Rough figures, taken from calculations and perturbed at random

Crystal & Space group & Case & Theory & Remark & Result \\
\hline
m-zirconia & - & Ta-Sr pair (Ta(Zr)–Sr(Zr)) & approximate HSE06 hybrid DFT & the host may rearrange around Sr_Zr–Ta_Zr(+1) & ε(+1/-1) − E_v 1.22 eV \\
4H-SiC & P63mc & C on Si's site next to interstitial O & approximate HSE06 hybrid DFT & C_Si–O_i(+3) can rearrange into a lower defect; the host may rearrange around C_Si–O_i(+3); C_Si–O_i(+1) can rearrange into a lower defect; C_Si–O_i can rearrange into a lower defect & ε(+3/+1) − E_v 0 eV \\
alpha-Al2O3 & R-3c & Mg on Al's site next to a vacancy of Al & approximate HSE06 hybrid DFT & Mg_Al–v_Al(+2) can rearrange into a lower defect; the host may rearrange around Mg_Al–v_Al(+2); Mg_Al–v_Al(+1) can rearrange into a lower defect; the host may rearrange around Mg_Al–v_Al(+1); Mg_Al–v_Al can rearrange into a lower defect & ε(+2/+1) − E_v 0.43 eV \\
HfZrO4 & Pc & Al on Hf's site next to Si on Hf's site, an ordered alloy & approximate HSE06 hybrid DFT & some electrons of Al_Hf–Si_Hf(-3) may be the host's own & ε(-1/-3) − E_v 5.19 eV \\
m-hafnium oxide & - & native O interstitial (O(i)) & approximate HSE06 hybrid DFT & - & ε(+1/0) − E_v 0.83 eV \\
silicon & - & In-C pair (In(Si)–C(Si)) & approximate HSE06 hybrid DFT & - & ε(0/-1) − E_v 0.19 eV \\
wurtzite AlN & P63mc & Ge on Al's site next to a vacancy of N & approximate HSE06 hybrid DFT & - & ε(+3/+2) − E_v -0.04 eV \\
gallium nitride & - & vacancy-vacancy pair (V(N)–V(Ga)) & approximate HSE06 hybrid DFT & a lower state of v_Ga–v_N(+2) may be missing & ε(+3/+2) − E_v 0.27 eV \\